Neural-network predictions:

When monolayer PbI2 on NbS2 is calculated with ML-r²SCAN+rVV10 with HSE06 band edges (remark: this method failed a lab check), the electron barrier height is 1.93 eV.

We ran ML-r2SCAN on orthorhombic Mo2 N6 Pt4 Zr9(130) (Cmcm) and found that its work function φ is 3.53 eV.

When Ta7Fe3Au3 (P-1) is calculated with ML-r2SCAN, the estimated electronic band gap is 0.00 eV.

We ran ML-r²SCAN+D3 on amorphous germanium-antimony-sulfur (27 at.% Ge, 44 at.% Sb and 29 at.% S) (remark: a learned potential made the glass) and found that its energy of formation is -0.04 eV per atom.